This document contains no calculations or measurements, only machine-learned estimates of what each named method would give. Some random noise has been added.

For the complex binding energy (sum of the two neutral formation energies minus that of the neutral pair) for the Ag interstitial and Zr on a host lattice site side by side in silicon, the surrogate HSE06 value is 2.5 eV.
The surrogate HSE06 functional places the pair binding strength (energy by which the neutral pair lies below its separate neutral constituents) for the nearest-neighbour configuration of interstitial Mo and Zn at an interstitial site in Si (Fd-3m) at 0.6 eV.
The pair stabilization energy (energy saved by combining two neutral defects into a neutral complex) for a pair of adjacent defects in SiGe comprising an extra Al atom between lattice sites and Re substituting for Ge, according to surrogate HSE06, is 2.5 eV.
In the surrogate HSE06 description of the SeS3V cluster in Ge (Fd-3m) (remark: all defects neutral), the overall binding energy is 8.72 eV.
The table lists the surrogate HSE06 defect-pair binding energy for W occupying one Si site in the first coordination shell of substitutional Se on the Si site in Si (Fd-3m) (remark: all defects neutral) as about 2.07 eV.
Checked the surrogate HSE06 pair binding energy for a substitutional Ru atom paired with As on the Ge sublattice at nearest-neighbour distance in Ge (Fd-3m) (remark: all defects neutral) and got 1.5 eV.
Modelling one Cd atom in place of a host Si atom paired with Zn substituting for Si at nearest-neighbour distance in silicon (remark: all defects neutral) with surrogate HSE06, one finds that the defect-pair binding energy is about 1.3 eV.
System: a complex of Sn at a site normally held by Ge and Ca occupying one Ge site at nearest-neighbour separation in SiGe (remark: all defects neutral); functional: surrogate HSE06; defect-pair binding energy: 0.70 eV.
For a system consisting of the Zn_i defect held at a complex of one vacancy and three Mg on adjoining lattice sites in Ge, the surrogate HSE06 attachment energy (one extra neutral interstitial joining a neutral cluster, positive if bound) is 2.4 eV.
